Learned estimates of DFT results.

Calculations on Ti3WGa4 [Pmma] with ML-r²SCAN yield a resistivity times mean free path of 18.3 ×10⁻¹⁶ Ω m².

With ML-r²SCAN, we obtain for SrMgAg4Sn2 [R-3m, rhombohedral] a resistivity times mean free path of 20.8 ×10⁻¹⁶ Ω m².

With ML-r²SCAN, we obtain for La3Co2Ge4 [C2/m] a resistivity times mean free path of 39.7 ×10⁻¹⁶ Ω m².

With ML-r²SCAN, we obtain for La2MgIn2 [C2/m, monoclinic] a resistivity times mean free path of 39.1 ×10⁻¹⁶ Ω m².

Calculations on BaNi2CaPt [P4/mmm, tetragonal] with ML-r²SCAN yield a resistivity times mean free path of 35.4 ×10⁻¹⁶ Ω m².

With ML-r²SCAN, we obtain for SrNi2Sn3GeSbPt2 [P-6m2, hexagonal] a resistivity times mean free path of 18.8 ×10⁻¹⁶ Ω m².

With ML-r²SCAN, we obtain for KCa4Y4 [Fddd, orthorhombic] a resistivity times mean free path of 54.9 ×10⁻¹⁶ Ω m².

Calculations on TaNbCuPt [P4mm, tetragonal] with ML-r²SCAN yield a resistivity times mean free path of 13.7 ×10⁻¹⁶ Ω m².

With ML-r²SCAN, we obtain for Mg5ScAl9In6Ni [P4mm, tetragonal] a resistivity times mean free path of 14.3 ×10⁻¹⁶ Ω m².

Calculations on Pd2Cu6Si5 [Pm-3, cubic] with ML-r²SCAN yield a resistivity times mean free path of 20.2 ×10⁻¹⁶ Ω m².

Calculations on ZnAs3 [Cmmm, orthorhombic] with ML-r2SCAN+rVV10 yield a resistivity times mean free path of 18.6 ×10⁻¹⁶ Ω m².

Calculations on Cu6AlB [P4/mmm, tetragonal] with ML-r²SCAN yield a resistivity times mean free path of 8.5 ×10⁻¹⁶ Ω m².

With ML-r2SCAN+rVV10, we obtain for SrZn2Sb2 [I4/mmm, tetragonal] a resistivity times mean free path of 48.7 ×10⁻¹⁶ Ω m².

With ML-r²SCAN, we obtain for Ta4Mn3Cu [C2, monoclinic] a resistivity times mean free path of 26.2 ×10⁻¹⁶ Ω m².

With ML-r²SCAN, we obtain for ONi4Hf [P2_1, monoclinic] a resistivity times mean free path of 25.6 ×10⁻¹⁶ Ω m².

With ML-r²SCAN, we obtain for Ca2Ni3PdAs4 [P-4m2] a resistivity times mean free path of 15.6 ×10⁻¹⁶ Ω m².